ML-r2SCAN+rVV10 gives trigonal InCoSbS5 (P-3m1) an estimated E_gap of 0.00 eV. ML-r2SCAN+rVV10 with HSE06 band edges gives the I4_1md TaAs(001)/Fm-3m MgO(100) interface (remark: this method failed a lab check) a Φ_Bn of 2.09 eV. an ML model of a dielectric-dependent hybrid with spin–orbit coupling predicts that the β-Al1.25In0.5Ga0.25O3/β-In2O3 heterojunction on β-Al1.5In0.25Ga0.25O3(010) (remark: this method failed a lab check) has a valence band lineup (β-Al1.25In0.5Ga0.25O3 measured from β-In2O3) of -0.36 eV. ML-r2SCAN+rVV10 with HSE06 band edges predicts that the P6_3/mmc BN(0001)/P6_3mc CdSe(10-10) heterointerface has a valence band lineup (BN measured from CdSe) of -0.69 eV. ML-r2SCAN+rVV10 with HSE06 band edges predicts that the Pnnm RuBi2(010)/P6_3/mmc MoSe2(0001) heterointerface has a valence band lineup (RuBi2 measured from MoSe2) of 0.31 eV. ML-r2SCAN+rVV10 gives a trigonal HfCdBr6(0001) slab (P-31c) an ionisation energy of 7.42 eV. ML-HSE gives monoclinic Ni4ReInTeO12 (P2_1/c) an estimated E_gap of 2.75 eV. ML-r²SCAN predicts that tetragonal Pd2BiAg2F9 (P4/n) (T = 300 K) has a monoisotopic lattice thermal conductivity of 0.86 W/mK. ML-r²SCAN predicts that an orthorhombic Sn3K7H2(0 1 0) slab (Cmmm) has a work function of 2.01 eV. ML-r2SCAN+rVV10 gives 2L-TaTe4Br (remark: this method failed a lab check) a work of separation of 0.300 J/m². ML-r²SCAN predicts that triclinic Fe5Ta3BaSO19 (P-1) has a hole effective mass of 8.6 m0. ML-r2SCAN+rVV10 with HSE06 band edges gives the Pca2_1 ZrO2(110)/F-43m BP(110) heterointerface a valence band lineup (ZrO2 measured from BP) of -3.60 eV. ML-r²SCAN predicts that triclinic Sn3Ca2SrO9 (P-1) has a shear modulus of elasticity of 70 GPa. ML-r²SCAN gives amorphous Sn59Al41 oxide (remark: a learned potential made the glass) a dielectric constant κ (static) of 12.6. ML-HSE gives the (11-20) surface of La2SiMnO6 (R-3) (from the bulk band edges) an ionisation energy of 5.66 eV. ML-r2SCAN+rVV10 gives I-42d CdGeAs2(110) grown on P-3m1 La2O3(0001) (remark: this method failed a lab check) a work of separation of 0.78 J/m². ML-HSE06 with spin–orbit coupling gives MgTe/Cd0.3125Mg0.6875S0.125Te0.875 on CdTe(001) (remark: this method failed a lab check) a conduction band lineup (Cd0.3125Mg0.6875S0.125Te0.875 measured from MgTe) of -0.57 eV. ML-r2SCAN+rVV10 predicts that tetragonal SrK3TeBr3 (P4/mmm) has a heat of formation of -1.96 eV atom⁻¹. ML-r2SCAN on a learned potential's paths predicts that Rh migration by the vacancy mechanism in Rh2Ir3 (I4/mmm) (path: the easiest) has an activation energy for migration of 2.25 eV. ML-r²SCAN predicts that cubic LiNaB12C2 (Pm-3m) has a shear modulus of elasticity of 157 GPa. ML-r²SCAN gives the (010) surface of IrHgIn (Pmn21) a work function of 4.29 eV. ML-HSE gives monoclinic Pu2Y4Cs5HS16 (P2_1/c) an electronic part of the relative permittivity (ε_el) of 5.06. ML-r²SCAN gives an orthorhombic AlZnSbS(0 1 0) slab (Pca2_1) an ionisation energy of 5.13 eV. ML-r²SCAN gives an orthorhombic BiSc5(0 1 0) slab (Cmmm) an adsorption energy E_ads of H at the r2SCAN level of -1.12 eV.